# Properties predicted by machine learning

Compound  Symmetry  Case  Method  Formation energy of a close antisite pair [eV]
Rh4Ir3Cu  C2/m  Ir and Cu on each other's sites, charge: 0  ML-r2SCAN  -0.2
HgZnTe2  R3m  Hg and Zn on each other's sites, charge: 0  ML-r2SCAN+rVV10  -0.1
monoclinic K3TlBi2S6  #12  pair of Bi_Tl and Tl_Bi antisite defects, charge: 0  ML-r2SCAN+rVV10  0.1
orthorhombic Ti6Rh5Ga  #71  pair of Rh_Ti and Ti_Rh antisite defects, charge: 0  ML-r2SCAN  0.8
tetragonal MoSb4O12  #139  pair of Mo_Sb and Sb_Mo antisite defects, charge: 0  ML-r2SCAN  0.2
hexagonal Ti3TeN2  #194  pair of Te_Ti and Ti_Te antisite defects, charge: 0  ML-r2SCAN  6.2
C14H30N2O14  P-1  O and H on each other's sites, charge: 0  ML-r2SCAN  0.7
ScAl4P5  Cmc21  Sc and P on each other's sites, charge: 0  ML-r2SCAN  4.5